Approximate values from a learned model for real and hypothetical materials.

Formula & Symmetry & System & Method & RPBE-calculated nitrogen adsorption energy ΔE_N* [eV] \\
\hline
CdZn3Si4As8 & P-4 & (100) surface & ML-RPBE & 0.12 \\